| crystal | symmetry | case | functional | remark | result |
|---|---|---|---|---|---|
| BeNa₂O₂ | P2₁/c, no. 14 | - | ML-DFT-HSE06 | - | predicted band gap Eg 4.6 eV |
| Cr₅Mo | Cmmm, no. 65 | - | ML-DFT-r2SCAN | - | Drude plasma energy ħΩ_p 3.0 eV |
| Fe₂In₂Al₂Si₃B | P6̄, no. 174 | - | ML-DFT (LDA) | - | bulk modulus B 122 GPa |
| OsZnK₃O₇ | P1, no. 1 | - | ML-DFT-HSE06 | - | predicted band gap Eg 1.9 eV |
| non-crystalline titanium germanium phosphorus oxide (Ti₀.₇₁Ge₀.₂₁P₀.₀₈O₂.₀₄) | - | - | ML-r²SCAN+rVV10 | a learned potential made the glass | energy of formation -2.9 eV atom⁻¹ |
| non-crystalline Al₂₃.₆Mg₂₂.₇O₄₅.₁N₈.₆ | - | - | ML-r²SCAN+rVV10 | a learned potential made the glass | density ρ 3.0 g/cm3 |
| TlGeSbO₆ (0001) surface | P3̄1c, no. 163 | from the bulk band edges | ML-DFT-HSE06 | - | valence band maximum below the vacuum level 8.5 eV |
| ordered Na₀.₅Li₀.₅SnN | Cm, no. 8 | - | ML-DFT-r2SCAN | - | electronic dielectric permittivity εel (r2SCAN meta-GGA) 7.5 |
| NdOCl | P4/nmm, no. 129 | carbon replacing oxygen (CO) | ML-r²SCAN with HSE06 band edges | further charges may be stable; 4f levels left out | (+/0) defect level above the top of the valence band 3.3 eV |
| non-crystalline Se-Te-Ti (15 at.% Te and 14 at.% Ti, balance Se) | - | - | ML-r²SCAN with HSE06's shift | a learned potential made the glass; this method failed a lab check | predicted Tauc optical gap 1.1 eV |
| Al₃Sc(111) on an Y₂SiO₅(001) substrate | - | - | ML-r²SCAN+rVV10 with HSE06 band edges | - | n-SBH 2.6 eV |
| In18Ni2As16N3 | Cmm2 | (111) surface | ML-RPBE | - | RPBE ΔE_ads(*N) 0.9 eV |